Surrogate-model predictions

Q: What does ML-estimated r²SCAN+rVV10 give for Pm-3m NdHg(100) on P4/nmm LaCuOSe(100) (remark: this method failed a lab check: work of separation)?
A: The work of separation is 1.72 J m⁻².

Q: What does ML-estimated r²SCAN+rVV10 give for Pnma Cd2GeAs4(001) with a Fd-3m HfW2(100) overlayer (remark: this method failed a lab check: work of separation)?
A: The work of separation is 3.07 J m⁻².

Task: estimate the ML-estimated r²SCAN+rVV10 result for Cmcm ZrGe2(021) with a Fm-3m Rh(110) overlayer.
Answer: work of separation 4.21 J m⁻²

Q: What does ML-estimated r²SCAN+rVV10 give for R-3m RbLuO2(10-14) with a Fm-3m Cu(110) overlayer (remark: this method failed a lab check: work of separation)?
A: The work of separation is 0.82 J m⁻².

Q: What does ML-estimated r²SCAN+rVV10 give for CuZn(110) on HfSi(111) (FeB structure) (remark: this method has passed no lab check, and failed one on pairs that react)?
A: The work of separation is 2.64 J m⁻².

Task: estimate the ML-estimated r²SCAN+rVV10 result for P-3m1 ZrTe2(0001) with an I4/mmm In(001) overlayer.
Answer: work of separation 0.53 J m⁻²

Task: estimate the ML-estimated r²SCAN+rVV10 result for P63/mmc Mo2GaC(0001) with a Cmc21 WP2(010) overlayer.
Answer: work of separation 3.56 J m⁻²

Task: estimate the ML-estimated r²SCAN+rVV10 result for the Cu2O(111)/Pb(111) interface (remark: this method failed a lab check: a work of adhesion's change between two substrates).
Answer: work of separation 1.2 J m⁻²

Task: estimate the ML-estimated r²SCAN+rVV10 result for F-43m ZnS(110) with a P213 PdGa(110) overlayer (remark: this method failed a lab check: work of separation).
Answer: work of separation 1.05 J m⁻²

Task: estimate the ML-estimated r²SCAN+rVV10 result for I4/mmm Ba2PbO4(110) with a P6/mmm ThNi2(10-10) overlayer (remark: this method failed a lab check: work of separation).
Answer: work of separation 3.12 J m⁻²

Task: estimate the ML-estimated r²SCAN+rVV10 result for Pbcn Mo2C(010) on R3m InGaZnO4(11-20) (remark: this method failed a lab check: work of separation).
Answer: work of separation 2.55 J m⁻²

Task: estimate the ML-estimated r²SCAN+rVV10 result for P-3m1 Rb2PtC2(10-10) with a R-3 La4Ti3O12(10-14) overlayer.
Answer: work of separation 0.73 J m⁻²

Q: What does ML-estimated r²SCAN+rVV10 give for P3121 Te(10-10) with a P-3m1 Pd3P2S8(0001) overlayer?
A: The work of separation is 0.15 J m⁻².

Task: estimate the ML-estimated r²SCAN+rVV10 result for I4/m Hf5Te4(110) on Fm-3m Co2MnSi(110).
Answer: work of separation 1.98 J m⁻²

Task: estimate the ML-estimated r²SCAN+rVV10 result for R3m GeTe(11-20) with a P-3m1 SrZn2As2(10-11) overlayer.
Answer: work of separation 0.49 J m⁻²

Q: What does ML-estimated r²SCAN+rVV10 give for C2/m HgCdO2(11-1) on Pbcn MgNb2O6(010)?
A: The work of separation is 1.12 J m⁻².

Q: What does ML-estimated r²SCAN+rVV10 give for P42/mmc PtS(101) with a P6422 TaSi2(10-11) overlayer (remark: this method failed a lab check: work of separation)?
A: The work of separation is 2.53 J m⁻².

Task: estimate the ML-estimated r²SCAN+rVV10 result for P63/mmc Nb4AlC3(0001) with a Pm-3m Cu3Au(100) overlayer.
Answer: work of separation 4.33 J m⁻²

Q: What does ML-estimated r²SCAN+rVV10 give for P6/mmm LaZn5(10-10) with an I41/amd Mo2N(001) overlayer?
A: The work of separation is 2.76 J m⁻².

Task: estimate the ML-estimated r²SCAN+rVV10 result for I41/amd GdVO4(100) with a Pm-3n Nb3Au(111) overlayer (remark: this method failed a lab check: work of separation).
Answer: work of separation 2.26 J m⁻²

Q: What does ML-estimated r²SCAN+rVV10 give for P42/mnm MgF2(100) with a R-3m As(0001) overlayer (remark: this method failed a lab check: work of separation)?
A: The work of separation is 0.2 J m⁻².

Task: estimate the ML-estimated r²SCAN+rVV10 result for I4/mmm La2O2Te(101) with a Fm-3m Au(110) overlayer (remark: this method failed a lab check: work of separation).
Answer: work of separation 0.89 J m⁻²

Q: What does ML-estimated r²SCAN+rVV10 give for P213 RhSi(100) on I4/m Ti4O5(001)?
A: The work of separation is 2.37 J m⁻².

Q: What does ML-estimated r²SCAN+rVV10 give for Fd-3m LaPt2(110) with a Fm-3m YB12(110) overlayer?
A: The work of separation is 3.4 J m⁻².